Estimates for ideal, clean interfaces

| Compound | Functional | Remark | Result |
|---|---|---|---|
| fcc Ag(110)/orthorhombic Sr3Sn2O7(100) | estimated r2SCAN+rVV10 | this method failed a lab check: work of separation | work of interfacial separation 0.7 J/m2 |
| R-3c InBO3(10-11) on P42/mnm Bi2MgO6(101) | estimated r2SCAN+rVV10 | - | work of interfacial separation 1 J/m2 |
| A15 Cr3Si(100)/MoSi2-type TaNi2(001) | estimated r2SCAN+rVV10 | - | work of interfacial separation 5.1 J/m2 |
| rhombohedral Ni3C(11-23)/AlB2-type ThNi2(0001) | estimated r2SCAN+rVV10 | - | work of interfacial separation 4.3 J/m2 |
| cubic ScPd3(111)/trigonal CaCd2P2(0001) | estimated r2SCAN+rVV10 | this method failed a lab check: work of separation | work of interfacial separation 1.7 J/m2 |
| orthorhombic Pt2Ge3(100)/tetragonal PdHg(110) | estimated r2SCAN+rVV10 | - | work of interfacial separation 2.1 J/m2 |
| Chevrel-phase Mo3Te4(10-11)/FeB-type ZrGe(010) | estimated r2SCAN+rVV10 | - | work of interfacial separation 1.3 J/m2 |
| hexagonal HfB2(10-11)/tetragonal Nb5Te4(110) | estimated r2SCAN+rVV10 | - | work of interfacial separation 1.6 J/m2 |
| cubic Ba2MgWO6(110)/orthorhombic BaZnF4(010) | estimated r2SCAN+rVV10 | - | work of interfacial separation 0.9 J/m2 |
| cubic HfB12(110)/half-Heusler NbFeSb(110) | estimated r2SCAN+rVV10 | this method failed a lab check: work of separation | work of interfacial separation 3.7 J/m2 |
| rhombohedral PtTe(0001)/hexagonal TaS2(0001) | estimated r2SCAN+rVV10 | - | work of interfacial separation 0.4 J/m2 |
| P42/mnm CrO2(100) on Fm-3m HoS(100) | estimated r2SCAN+rVV10 | - | work of interfacial separation 2.7 J/m2 |
| hexagonal LaGa2(10-11)/cubic RbBr(110) | estimated r2SCAN+rVV10 | this method failed a lab check: work of separation | work of interfacial separation 0.4 J/m2 |
| Cu(111) on Co-ended CoSi(111) (FeSi structure) | estimated r2SCAN+rVV10 | this method has passed no lab check, and failed one on pairs that react | work of separation (WoS) 2.9 J/m2 |
| orthorhombic YGe3(001)/rhombohedral KHoS2(0001) | estimated r2SCAN+rVV10 | this method failed a lab check: work of separation | work of interfacial separation 0.3 J/m2 |
| orthorhombic KO(010)/fluorite CaF2(110) | estimated r2SCAN+rVV10 | - | work of interfacial separation 0.6 J/m2 |
| Cmcm TiSi2(010) on Pnma SnSe(100) | estimated r2SCAN+rVV10 | this method failed a lab check: work of separation | work of interfacial separation 1.5 J/m2 |
| monoclinic Ni3Sn4(100)/rhombohedral LaCuO3(01-12) | estimated r2SCAN+rVV10 | - | work of interfacial separation 3 J/m2 |
| cubic Cs2SnCl6(111)/cubic ZnS(111)B | estimated r2SCAN+rVV10 | - | work of interfacial separation 0.5 J/m2 |
| hexagonal Ti2InN(0001)/cubic ScF3(110) | estimated r2SCAN+rVV10 | this method failed a lab check: work of separation | work of interfacial separation 1.2 J/m2 |
| tetragonal W5Si3(110)/orthorhombic Pt3Ge2(100) | estimated r2SCAN+rVV10 | - | work of interfacial separation 4.2 J/m2 |
| Im-3m Ra(110) on P63/mmc Tm(10-11) | estimated r2SCAN+rVV10 | - | work of interfacial separation 1.2 J/m2 |
| Fm-3m PaN(111) on Pm-3m LaZn(111) | estimated r2SCAN+rVV10 | - | work of interfacial separation 2.2 J/m2 |
| P-3m1 Hf2N2S(0001) on P-62m CaAgP(10-10) | estimated r2SCAN+rVV10 | - | work of interfacial separation 1.1 J/m2 |